Surrogate-model predictions

polar orthorhombic HfO2, 1NN complex of substitutional Sr on the Hf site with Lu on the Hf sublattice / surrogate HSE06 / energy released by the reaction Lu_Hf(-1) + Sr_Hf(-2) → Lu_Hf–Sr_Hf(-3) -0.3 eV